Predictions of a model fitted to DFT for real and hypothetical materials (not first-principles results):

Within ML-r2SCAN, the (0001) face of rhombohedral B₃SbO₃ in No. 166 is found to have an ionization potential of 5.3 eV.
Within ML-r2SCAN, the (001) face of orthorhombic MgSnAsP in No. 24 is found to have an ionization potential of 5.4 eV.